Al(001)/rutile-structured SnO$_{2}$(101) stack
functional: ML-r²SCAN+rVV10 with HSE06 band edges
n-SBH: -0.44 eV

a-Hf$_{0.78}$Sr$_{0.17}$Al$_{0.05}$O$_{x}$N$_{y}$ (N/(N+O) = 0.19)
functional: ML-r2SCAN
remark: a learned potential made the glass
static dielectric constant ε$_{0}$: 18.5

tetragonal AlZnIr$_{2}$ in I4/mmm, #139
functional: ML-r2SCAN
plasma energy ħω_p: 7.10 eV

Pt2Ga3 on InGaAs2(001)
functional: ML-r²SCAN with HSE06 band edges
remark: this method failed a lab check
n-SBH: 0.03 eV

monoclinic ZrAl$_{2}$Li$_{2}$O$_{5}$ in C2/m, #12
functional: ML-r²SCAN+U
modulus of elasticity in shear: 95 GPa

Sn3Se2S in P-3m1
functional: ML-r²SCAN+rVV10
B$_{0}$: 57 GPa

cubic Sc$_{2}$PdLi (111) surface in Fm$\bar{3}$m, #225
functional: ML-r2SCAN
E$_{vac}$ − E$_{F}$: 2.87 eV

CaMg2N2 in P-3m1
functional: ML-r2SCAN
m$_{e}$*: 0.31 m₀